Estimates, from a fitted model

For each compound: ML-estimated bandgap [eV]; ML-estimated room-temperature thermal conductivity [W/(m K)]; ML-estimated bulk modulus B [GPa]; ML-estimated volume per atom V₀ [Å³ per atom]; ML-estimated linear thermal expansion coefficient [ppm/K]
Ge0.43Sn0.57Bi4Se7 | 0.48 0.65 42.7 28 15.6
In₂RbFS₂ | 2.30 1.3 31.8 25 20.4
Si2Ge3Br14 | 3.50 0.64 9.3 33 31.6
LiRbH3 | 4.96 2.8 16.8 14.6 32.5
Zn₀.₉₈₆Sb₀.₂₅₉Te₀.₆₇₉₅Se₀.₀₇₅₅ | 1.57 3.8 52 27 8.7
TbB₃F₁₂ | 10.71 2.8 25.9 13.1 17.8
AlMnLaP₂O₅ | 2.77 2.8 104 13.5 9.2
Cs₂SeBr₄I₂ | 1.76 0.42 13.2 37 44.2
RbCs₃B₆Cl₂O₁₄ | 5.86 1.4 31.4 16.0 30.1
Y3.94Zr0.06N2Te2S | 1.56 2.6 64 23 9.9
Sn₀.₀₆Ge₀.₉₄Te | 0.64 1.4 35.6 28 15.0
lanthanum cobalt oxide (La₂Co₂O₅) | 1.69 2.8 129 12.8 13.2
Eu8Sb2S15 | 1.50 1.2 60 23 13.5
lead gallium oxide (Pb₃Ga₄O₉) | 3.46 2.8 60 15.6 8.5
tin zirconium oxide (Sn₀.₉₈Zr₀.₀₂O₂) | 3.89 68 210 11.9 3.9
ZnGdSeS₄ | 2.07 1.2 45.6 22 13.0
calcium yttrium titanium selenide (Ca₀.₉₄Y₀.₀₆TiSe₃) | 0.41 0.70 55 23 17.7
TlSbS3 | 1.66 0.77 23.8 26 17.3
Ag1.63Li0.37SnTe3 | 0.37 0.51 32.5 30 14.8
silver barium tin telluride (Ag₃.₂₆Ba₆Sn₃.₇₄Te₁₆) | 0.66 0.47 31.2 34 17.0
ZnCd4.25Mn0.75O6 (Fm-3m) | 2.23 3.4 145 12.6 11.7
LiGdTe₄O₉.₇S₀.₃ | 3.89 1.1 51 15.0 15.6
orthorhombic Rb₂V₀.₉₅Zr₀.₀₅AsS₄ (Fddd) | 1.50 1.0 20.2 28 25.0
lanthanum manganese ruthenium oxide (La₂Mn₃Ru₂O₁₃) | 0.69 3.3 143 11.7 8.3